Neural-network predictions for materials that may not exist (not simulated directly):

Cu₂Si₃Bi₂Sb (P2/c) / ML-r2SCAN+rVV10 / formation energy per atom 0.08 eV/atom
BaMg₄Pd (Cmcm) / ML-DFT-r2SCAN / formation energy per atom -0.27 eV/atom
Na2Cd12S15 (P21) / ML-DFT-r2SCAN / formation energy per atom -0.77 eV/atom
H₁₂C₅N₅O₃ (R3) / ML-r2SCAN+rVV10 / formation energy per atom -0.38 eV/atom